Estimated by a model fitted to DFT

At the ML-predicted r2SCAN+rVV10 level, the rhombohedral Bi2Te3 (0001)/ε-GaSe (0001) interface shows a work of separation W_sep of 0.21 J/m².

According to ML-predicted r2SCAN+rVV10, the hexagonal Re (10-10)/orthorhombic HfSi2 (001) interface has a work of separation W_sep of 3.96 J/m².